Machine-learning estimates, not calculations

Diffusion of interstitial iron in bixbyite diindium trioxide (4+ charge state) was studied in ML-r²SCAN, where its migration barrier equals 1.25 eV.
Rhenium replacing aluminum complexed with yttrium replacing aluminum in alpha-aluminum(III) oxide (space group R-3c) was studied in estimated HSE (remark: shallow levels aren't counted), where its E(-/2-) - E_VBM equals 7.25 eV.
Ru migration by the interstitial mechanism in LiTaO3 (space group R3c) (rhombohedral, charge +1) was studied in ML-estimated r²SCAN, where its migration barrier equals 1.94 eV.
Within estimated HSE, carbon replacing silicon complexed with carbon replacing silicon in beta-trisilicon tetranitride (space group P63/m) (remark: shallow levels aren't counted) is found to have an E(2+/+) - E_VBM of 0.05 eV.
Within ML-HSE, nitrogen replacing oxygen complexed with yttrium replacing silicon in alpha-quartz silicon(IV) oxide is found to have a pair binding energy ((N(O)–Y(Si)) (q = +3) formed from N(O) (q = +1) + Y(Si) (q = +2), energy released on pairing) of 3.13 eV.
Within estimated HSE, magnesium replacing tin complexed with the vanadium interstitial in rutile tin(IV) oxide (space group P42/mnm) (remark: shallow levels aren't counted) is found to have an E(2+/+) - E_VBM of 0.23 eV.
Interstitial Li next to interstitial vanadium (V, which isn't a vacancy) in HfO2 (space group Pca21) was studied in ML-HSE, where its pair binding energy ((Li(i)–vanadium(i)) (q = -1) formed from Li(i) (q = +1) + vanadium(i) (q = -2), energy released on pairing) equals 0.79 eV.
Within ML-HSE, yttrium replacing silicon complexed with the nickel interstitial in hafnon (hafnium(IV) silicate) is found to have a pair binding energy ((Y(Si)–Ni(i)) (q = -1) formed from Y(Si) (q = -1) + Ni(i) (q = 0), energy released on pairing) of 0.36 eV.
Within estimated HSE, boron replacing molybdenum complexed with nitrogen replacing sulfur in 2H-moly disulfide (space group P63/mmc) (remark: shallow levels aren't counted) is found to have an E(-/2-) - E_VBM of 0.74 eV.
Niobium replacing gallium complexed with the carbon interstitial in gallium mononitride was studied in ML-predicted HSE, where its pair binding energy ((Nb(Ga)–C(i)) (q = +1) formed from Nb(Ga) (q = +1) + C(i) (q = 0), energy released on pairing) equals 1.35 eV.
Within surrogate HSE, vacancy-assisted diffusion of substitutional bromine on silicon sites in elemental silicon (1- charge state) is found to have a migration barrier of 1.74 eV.
Within ML-predicted HSE, tin replacing strontium complexed with yttrium replacing titanium in tetragonal strontium titanium trioxide (space group I4/mcm) is found to have a pair binding energy ((Sn(Sr)–Y(Ti)) (q = +1) formed from Sn(Sr) (q = +2) + Y(Ti) (q = -1), energy released on pairing) of 0.19 eV.
Li on Ti's site next to Si on Ti's site in anatase TiO2 (space group I41/amd) was studied in ML-predicted HSE, where its pair binding energy (Fermi energy at mid-gap, energy released on pairing) equals 0.33 eV.
Within ML-predicted HSE, interstitial Cr next to interstitial O in β-Ga2O3 (space group C2/m) (remark: shallow levels aren't counted) is found to have an E_CBM - E(+/0) of 1.41 eV.
Within ML-HSE, diffusion of interstitial phosphorus in 4H-carborundum (neutral charge state) is found to have a migration barrier of 1.65 eV.
Be on Ge's site next to Pd on Ge's site in zinc-blende SiGe (space group F-43m) (an ordered alloy) was studied in estimated HSE (remark: shallow levels aren't counted), where its E(0/-) - E_VBM equals 0.1 eV.
Within surrogate HSE, germanium replacing aluminum complexed with tungsten replacing aluminum in aluminium nitride (remark: shallow levels aren't counted) is found to have an E(0/-) - E_VBM of 4.44 eV.
Carbon replacing zirconium complexed with phosphorus replacing silicon in zircon-type ZrSiO4 was studied in estimated HSE, where its pair binding energy ((C(Zr)–P(Si)) (q = -5) formed from C(Zr) (q = -4) + P(Si) (q = -1), energy released on pairing) equals 1.01 eV.
Zn migration by the interstitial mechanism in C (space group Fd-3m) (diamond-cubic, charge 0) was studied in surrogate r²SCAN, where its migration barrier equals 3.07 eV.
Tin replacing indium complexed with the fluorine interstitial in indium monophosphide was studied in ML-estimated HSE, where its pair binding energy (Fermi energy at mid-gap, energy released on pairing) equals 0.42 eV.
Within ML-predicted HSE, gallium replacing oxygen complexed with iodine replacing oxygen in magnesium monoxide is found to have a pair binding energy (Fermi energy at mid-gap, energy released on pairing) of 0.9 eV.
Tin replacing silicon complexed with the carbon interstitial in sinoite (disilicon dinitride oxide) was studied in estimated HSE, where its pair binding energy (Fermi energy at the valence band edge, energy released on pairing) equals 0.41 eV.
Zn on Al's site next to interstitial H in zinc-blende AlAs (space group F-43m) was studied in ML-HSE, where its pair binding energy (neutral pair from neutral constituents, energy released on pairing) equals 2.37 eV.
Within surrogate HSE, beryllium replacing hafnium complexed with fluorine replacing oxygen in hafnium zirconate (space group Pc) (atomically ordered alloy) is found to have a pair binding energy (Fermi energy at the conduction band edge, energy released on pairing) of 0.53 eV.
Within surrogate HSE, tungsten replacing boron complexed with zinc replacing boron in h-boron nitride (remark: shallow levels aren't counted) is found to have an E(-/2-) - E_VBM of 5.49 eV.
Within ML-HSE, a substitutional aluminum dopant complexed with a substitutional tellurium dopant in germanium is found to have a pair binding energy ((Al(Ge)–Te(Ge)) (q = +1) formed from Al(Ge) (q = -1) + Te(Ge) (q = +2), energy released on pairing) of 0.84 eV.
Within surrogate r²SCAN, diffusion of interstitial chromium in fluorite-type calcium difluoride (2+ charge state) is found to have a migration barrier of 1.8 eV.
Strontium replacing zirconium complexed with the nitrogen interstitial in monoclinic zirconium(IV) oxide was studied in ML-predicted HSE, where its pair binding energy (neutral pair from neutral constituents, energy released on pairing) equals 3.41 eV.
Within surrogate HSE, potassium replacing scandium complexed with silicon replacing scandium in cubic scandium sesquioxide (remark: shallow levels aren't counted) is found to have an E_CBM - E(3+/2+) of 5.66 eV.
Sc on Y's site next to a vacancy of O in cubic Y2O3 (space group Ia-3) was studied in ML-predicted HSE (remark: shallow levels aren't counted), where its E(+/0) - E_VBM equals 4.27 eV.
Diffusion of interstitial chromium in zinc-blende boron monoarsenide (1+ charge state) was studied in estimated r²SCAN, where its migration barrier equals 2.11 eV.
Diffusion of interstitial molybdenum in gallium(III) antimonide (2+ charge state) was studied in ML-r²SCAN, where its migration barrier equals 0.99 eV.